Wherever a method is named below, the value is a machine-learned estimate of what it would give, not a calculation or measurement. Some random noise has been added.

The relaxed film-substrate work of separation for Au(001) deposited over 6.4e14 C atoms per square centimetre on lithium niobate-type LiTaO3(10-10) (remark: not checked against measurements), according to surrogate r2SCAN, is 0.1 J/m2.
The relaxed work of adhesion for Ni(111) in contact with ZrN(110) (rock salt structure) across an interface containing 9.0 Cl atoms per square nanometre (remark: this method has passed no lab check, and failed one on pairs that react), according to surrogate r2SCAN+rVV10, is 0.64 J/m².
The relaxed separation work that surrogate r2SCAN assigns to the Sc(0001)/VB(111) (CrB structure) interface with S at an areal density of 3.4 nm^-2 (remark: not checked against measurements) is 2.8 J/m².
In the case of an overlayer of In(101) on scheelite-type BaWO4(001) with S at a dose of 1.3e15 cm^-2 at the buried interface (remark: not checked against measurements), the impurity-modified work of separation from surrogate r2SCAN is 0.0 J/m2.
Based on surrogate r2SCAN, the interfacial work of separation for the interface between Au(001) and ReB2(10-10) (rhenium diboride structure) containing Cl at 4.6 atoms per nm² (remark: not checked against measurements) is estimated at 0.6 J/m2.
For reference, the surrogate r2SCAN+rVV10 relaxed separation energy per unit area for a layer of Co(0001) on a substrate of Al-ended 211 MAX-type Ti2AlC(0001) with 12.4 atoms/nm² of Al sandwiched between them (remark: this method has passed no lab check, and failed one on pairs that react) is 2.2 J/m².
Evaluating the film-substrate work of separation (including relaxation, with the impurity remaining on the surface where it is more stable) for Pt(111)/lithium niobate-type LiNbO3(11-20) with an amount of Mg equivalent to 0.25 ML between film and substrate (remark: not checked against measurements) with surrogate r2SCAN gives 1.30 J/m2.
With exchange and correlation described by surrogate r2SCAN+rVV10, the interfacial work of separation (both surfaces relaxed, impurity retained by the one that binds it more strongly) for a film of Mo(110) on X1 oxyorthosilicate-type La2SiO5(-101) with a sheet density of 1.2e15 O atoms per cm² at the interface (remark: this method failed a lab check: a work of adhesion's change between two substrates) is 0.9 J/m².
Q: What is the surrogate r2SCAN relaxed separation work for an overlayer of Ir(111) on rutile-type OsO2(110) with S at an areal density of 3.3 nm^-2 at the buried interface (remark: not checked against measurements)? A: about 0.9 J/m².
